Ba₃GeO (space group Pnma), neutral barium vacancy defect (VBa), Ba-rich conditions; ML-DFT (r2SCAN); energy of formation 1.77 eV
β-In0.25Ga1.75O3/β-AlGaO3 on β-In2O3(−201); an ML model of a dielectric-dependent hybrid + spin-orbit coupling (remark: this method failed a lab check); valence-band offset (β-In₀.₂₅Ga₁.₇₅O₃ minus β-AlGaO₃) 0.15 eV
BaCu₂SnS₄ (copper barium tin sulfide) (space group P3₁21), substitutional potassium impurity at the barium site (KBa), at the chemical potential limit most favorable to the defect; ML-r²SCAN with HSE06 band edges (remark: further charges may be stable); energy of defect formation with the Fermi level at the gap centre 0.16 eV
Ba₂LuV₃O₁₁ (space group P2₁/c); ML-hybrid DFT (HSE06); ΔEf -2.97 eV/atom
SiBOxNy glass (Si:B = 73:27, O:N = 69:31); ML-r²SCAN with HSE06's shift (remark: a learned potential made the glass; this method failed a lab check); predicted band gap energy by the Tauc method 5.47 eV
SrCN2 (space group R-3c); ML-hybrid DFT (HSE06); predicted band gap Eg 4.56 eV
R-3m PdCoO2(01-12) on Pm-3m PbTiO3(110); ML-r²SCAN+rVV10 with HSE06 band edges (remark: this method failed a lab check); n-SBH 0.50 eV
Li3PS4 (space group P-43n), Li migration by the interstitial mechanism, charge: 1, path: the easiest; ML-r²SCAN on a learned potential's paths; migration barrier Em 0.33 eV